According to an ML model of a dielectric-dependent hybrid+SOC, the SrHf0.75Ti0.25O3/Ba0.5Sr0.5ZrO3 heterojunction, pseudomorphic on LaScO3(001) (remark: this method failed a lab check) has a hole barrier from the first layer into the second of 0.22 eV.
According to an ML model of a dielectric-dependent hybrid+SOC, the LaAl0.25Sc0.75O3/Sr0.5Pb0.5ZrO3 heterojunction, pseudomorphic on LaScO3(001) (remark: this method failed a lab check) has a hole barrier from the first layer into the second of -0.83 eV.
At the ML model of a dielectric-dependent hybrid+SOC level, the Ba0.5Ca0.5Zr0.75Sn0.25O3/Sr0.5Pb0.5ZrO3 heterojunction, pseudomorphic on LaScO3(001) (remark: this method failed a lab check) shows a hole barrier from the first layer into the second of -1.50 eV.
According to an ML model of a dielectric-dependent hybrid+SOC, β-Al1.5In0.5O3/β-In0.25Ga1.75O3 on β-Al0.5In0.25Ga1.25O3(010) (remark: this method failed a lab check) has a hole barrier from the first layer into the second of -0.20 eV.